Estimated by a model fitted to DFT

At the estimated r2SCAN+rVV10 level, cubic KH(110)/orthorhombic InS(100) shows a work of separation of 0.88 J/m².
At the estimated r2SCAN+rVV10 level, tetragonal Hf₃Si₂(100)/cubic Na₂S(110) (remark: this method failed a lab check: work of separation) shows a work of separation of 1.26 J/m².